Estimates for ideal, clean interfaces

* Ni$_{3}$Si(100) on a TiSi$_{2}$(001) (Cmcm) substrate: ML-r2SCAN+rVV10 work of separation (WoS) 4.66 J m⁻²
* film of Ir(111) on Ta-terminated TaN(10$\bar{1}$1) (tungsten carbide type): ML-r2SCAN+rVV10 (remark: this method has passed no lab check, and failed one on pairs that react) interfacial cleavage energy 5.17 J m⁻²
* Nb$_{5}$Te$_{4}$(110) on a SnS$_{2}$(0001) substrate: ML-r2SCAN+rVV10 (remark: this method failed a lab check: work of separation) work of separation (WoS) 0.37 J m⁻²
* FeRh(110) on a La$_{2}$BiO$_{2}$(103) substrate: ML-r2SCAN+rVV10 work of separation (WoS) 1.85 J m⁻²
* LiI(110) on an InP(100) substrate: ML-r2SCAN+rVV10 work of separation (WoS) 0.47 J m⁻²
* ZrRh$_{3}$(111) on a PtCoO$_{2}$(0001) substrate: ML-r2SCAN+rVV10 work of separation (WoS) 6.15 J m⁻²
* Pm-3m TiRu(110) on I4/mmm TiAl3(112): ML-r2SCAN+rVV10 work of separation (WoS) 4.33 J m⁻²
* C2/m Ga2O3(100) on R-3m KNdS2(10-14): ML-r2SCAN+rVV10 work of separation (WoS) 0.52 J m⁻²
* P63/mmc Nb4AlC3(0001) on P2/c YTaO4(001): ML-r2SCAN+rVV10 (remark: this method failed a lab check: work of separation) work of separation (WoS) 2.01 J m⁻²
* Cu$_{2}$SnTe$_{3}$(010) on a Mo$_{5}$Ge$_{3}$(110) substrate: ML-r2SCAN+rVV10 work of separation (WoS) 2.11 J m⁻²
* Pd$_{3}$Te$_{2}$(010) on a SiGe(110) substrate: ML-r2SCAN+rVV10 (remark: this method failed a lab check: work of separation) work of separation (WoS) 1.76 J m⁻²
* NbB(001) on an AcOCl(001) substrate: ML-r2SCAN+rVV10 (remark: this method failed a lab check: work of separation) work of separation (WoS) 0.88 J m⁻²